Machine-learning estimates, not calculations

| Crystal | Theory | Remark | Work of separation [J/m²] |
|---|---|---|---|
| film of tetragonal TaAs (001) on bcc Cr (100) | ML-r2SCAN+rVV10 | - | 3.97 |
| Fm-3m Co2MnAl(100) on I4/mmm Mn3Ga(001) | ML-r2SCAN+rVV10 | - | 4.8 |
| film of monoclinic Pt3Si (10-1) on hexagonal GaN (11-20) | ML-r2SCAN+rVV10 | this method failed a lab check: work of separation | 2.23 |
| film of fcc Au (100) on hexagonal AuSn (10-10) | ML-r2SCAN+rVV10 | - | 1.77 |
| film of α-MoGe2 (101) on rhombohedral Ni3C (11-23) | ML-r2SCAN+rVV10 | - | 3.5 |
| Fm-3m TiN(100) on Pm-3m VRh3(100) | ML-r2SCAN+rVV10 | - | 3.01 |
| film of orthorhombic Te2SO7 (010) on cubic AgBr (100) | ML-r2SCAN+rVV10 | - | 0.16 |
| film of rhombohedral PdCoO2 (0001) on orthorhombic SrSn (010) | ML-r2SCAN+rVV10 | - | 3.11 |
| film of cubic Ir (111) on bcc Mo (110) | ML-r2SCAN+rVV10 | - | 6.12 |
| Fm-3m Ag(100) on P63/mmc Os(0001) | ML-r2SCAN+rVV10 | - | 3.14 |
| film of orthorhombic Ca2Sn (100) on orthorhombic TcP3 (100) | ML-r2SCAN+rVV10 | - | 1.3 |
| film of orthorhombic AuSn4 (010) on orthorhombic Ca2SnO4 (101) | ML-r2SCAN+rVV10 | this method failed a lab check: work of separation | 0.81 |
| film of zircon-type YVO4 (100) on monoclinic PrCuS2 (001) | ML-r2SCAN+rVV10 | - | 0.79 |
| Rh (001)/Re-terminated rhenium diboride-structured ReB2 (0001) interface | ML-r2SCAN+rVV10 | this method has passed no lab check, and failed one on pairs that react | 6.05 |
| film of hexagonal Tc (0001) on body-centered tetragonal In (001) | ML-r2SCAN+rVV10 | - | 2.69 |
| film of cubic TiC (100) on cubic Mo3Ge (100) | ML-r2SCAN+rVV10 | - | 3.08 |
| film of cubic ScPd3 (110) on orthorhombic Hf3AlN (010) | ML-r2SCAN+rVV10 | - | 4.43 |
| film of cubic PtSn2 (111) on cubic ScSe (100) | ML-r2SCAN+rVV10 | - | 1.17 |
| film of orthorhombic SiS2 (100) on InSe (0001) [P6_3/mmc] | ML-r2SCAN+rVV10 | - | 0.14 |
| film of body-centered tetragonal In (110) on L12 NbIr3 (110) | ML-r2SCAN+rVV10 | - | 3.79 |
| I41/amd Zr9S2(001) on I4/mmm In(110) | ML-r2SCAN+rVV10 | - | 2.82 |
| film of cubic BaO (100) on orthorhombic AlInN2 (010) [wurtzite (10-10)] | ML-r2SCAN+rVV10 | - | 1.07 |
| Al3Sc (111)/CrB-structured YSi (010) interface | ML-r2SCAN+rVV10 | this method has passed no lab check, and failed one on pairs that react | 1.81 |
| film of CsCl-type LiTl (111) on cubic LaPt2 (111) | ML-r2SCAN+rVV10 | - | 1.89 |
| film of hexagonal Pt2Ge (11-21) on body-centered tetragonal In (101) | ML-r2SCAN+rVV10 | - | 2.12 |
| Pmn21 TaIrTe4(001) on P63/mmc V2AlC(0001) | ML-r2SCAN+rVV10 | - | 1.88 |
| film of tetragonal Ir3Si (110) on bcc V (110) | ML-r2SCAN+rVV10 | - | 6.63 |
| film of orthorhombic Pt2Ge3 (001) on orthorhombic PdSi (101) | ML-r2SCAN+rVV10 | - | 2.15 |
| film of fcc Pt (100) on CsCl-type PrCd (111) | ML-r2SCAN+rVV10 | - | 4.31 |
| film of tetragonal Ta5Ge3 (110) on cubic ScAl3 (111) | ML-r2SCAN+rVV10 | - | 3.37 |
| Al3Sc (111)/TiO2 (101) (rutile type) interface | ML-r2SCAN+rVV10 | this method failed a lab check: a work of adhesion's change between two substrates | 1.74 |
| film of antifluorite Li2O (111) on c-BN (111)B | ML-r2SCAN+rVV10 | - | 2.5 |